Surrogate-model predictions

crystal & functional & remark & work of separation [J/m²] \\
\hline
Y$_3$Ge$_5$(010) on a SbI$_3$(01$\bar{1}$2) substrate & ML-r2SCAN+rVV10 & this method failed a lab check: work of separation & 1.13 \\
BiAlO$_3$(11$\bar{2}$0) on a rhombohedral LaAlO$_3$(10$\bar{1}$4) substrate & ML-r2SCAN+rVV10 & - & 3.67 \\
Fm-3m Pt(111) on Pm-3m TbZn(100) & ML-r2SCAN+rVV10 & - & 5.07 \\
P6422 TaSi2(10-11) on Pm-3m MgAu(110) & ML-r2SCAN+rVV10 & - & 2.1 \\